Machine-learning estimates, not calculations

{"formula": "cubic In2O3", "case": "first-neighbour pair formed by a single Co interstitial and Al substituting for In", "xc": "ML-predicted HSE06", "remark": "shallow levels aren't counted", "+2/+1 ionization level above the VBM [eV]": 2.06}
{"formula": "4H-SiC", "case": "complex of I on the C sublattice and N at a site normally held by C at nearest-neighbour separation", "xc": "ML-predicted HSE06", "Fermi-level-dependent binding energy at the conduction band's bottom [eV]": 0.84}